Task: estimate the ML-r2SCAN meta-GGA result for CdZnSnTe4 (I-4).
Answer: isotopically pure average lattice thermal conductivity at 300 K (r2SCAN, BTE) 3.0 W/(m K)

Q: What does ML-r²SCAN+U give for Tb3ONSe2 (C2/m) (at 300 K)?
A: The monoisotopic lattice thermal conductivity is 4 W/(m K).

Q: What does ML-r2SCAN meta-GGA give for Ca3Y3N5 (P-1)?
A: The isotopically pure average lattice thermal conductivity at 300 K (r2SCAN, BTE) is 5 W/(m K).

Q: What does ML-r2SCAN meta-GGA give for LaTa7O19 (P-6c2) (temperature: 300)?
A: The isotopically pure average lattice thermal conductivity at 300 K (r2SCAN, BTE) is 2.0 W/(m K).

Task: estimate the ML-r2SCAN meta-GGA result for LaSn2F11 (Ibam) (at 300 K).
Answer: monoisotopic lattice thermal conductivity 1.1 W/(m K)

Task: estimate the ML-r²SCAN+U result for Ba2MnTiO6 (R-3m) (at 300 K).
Answer: monoisotopic lattice thermal conductivity 5 W/(m K)

Task: estimate the ML-r²SCAN+rVV10 result for Mg2Cd3TeS4 (Cm) (temperature: 300).
Answer: isotopically pure average lattice thermal conductivity at 300 K (r2SCAN, BTE) 4 W/(m K)

Q: What does ML-r2SCAN meta-GGA give for CaYAl3O7 (P21) (at 300 K)?
A: The monoisotopic lattice thermal conductivity is 2.0 W/(m K).

Q: What does ML-r2SCAN meta-GGA give for Na2ZrGe2O7 (P-1) (at 300 K)?
A: The monoisotopic lattice thermal conductivity is 1.7 W/(m K).

Q: What does ML-r²SCAN+rVV10 give for Ge2MoS7 (P2) (at 300 K)?
A: The monoisotopic lattice thermal conductivity is 4 W/(m K).

Task: estimate the ML-r2SCAN meta-GGA result for GdYZn2As2O2 (P4mm) (at 300 K).
Answer: monoisotopic lattice thermal conductivity 5 W/(m K)

Task: estimate the ML-r²SCAN+rVV10 result for ZnGeSe3 (I-42d) (at 300 K).
Answer: monoisotopic lattice thermal conductivity 5 W/(m K)

Q: What does ML-r²SCAN+rVV10 give for LiAgS (Cmme)?
A: The isotopically pure average lattice thermal conductivity at 300 K (r2SCAN, BTE) is 2.0 W/(m K).

Task: estimate the ML-r2SCAN meta-GGA result for Al2WO6 (P42/mnm).
Answer: isotopically pure average lattice thermal conductivity at 300 K (r2SCAN, BTE) 14 W/(m K)

Q: What does ML-r2SCAN meta-GGA give for Sr2HIBrF (P21/m) (at 300 K)?
A: The monoisotopic lattice thermal conductivity is 1.3 W/(m K).

Task: estimate the ML-r2SCAN meta-GGA result for BaH2SiP4O14 (P-1).
Answer: isotopically pure average lattice thermal conductivity at 300 K (r2SCAN, BTE) 2.6 W/(m K)